crystal; symmetry; system; method; remark; result
Rh(001) on a ZrO2(101) (tetragonal zirconia structure) substrate; -; -; ML-r²SCAN+rVV10 with HSE06 band edges; -; barrier height ΦBn 2.27 eV
Sc6NiRh2; Fmmm; (101) surface; ML-DFT-r2SCAN; -; surface energy σ 1.34 J m⁻²
Y6Ir5Au; Immm, orthorhombic; -; ML-DFT-r2SCAN; -; formation energy per atom -0.87 eV per atom
Ta3Au; P42/n; Ta migration by the interstitial mechanism, path: the easiest; ML-r²SCAN on a learned potential's paths; -; migration barrier Em 0.39 eV
Sc5Si3/AlGaN2(0001) metal-semiconductor junction; -; -; ML-r²SCAN with HSE06 band edges; this method failed a lab check; barrier height ΦBn 0.71 eV
ZnO; P63mc, hexagonal; Mg-on-Zn substitution; ML-DFT-HSE06; further charges may be stable; (0/-1) thermodynamic transition level above the valence band edge 3.31 eV
Mo5Re24; I-43m, cubic; -; ML-DFT-r2SCAN; -; bulk elastic modulus 353 GPa
Na3CeSc2O16; P1; -; ML-r²SCAN+U; -; average electron effective mass 19.4 m_e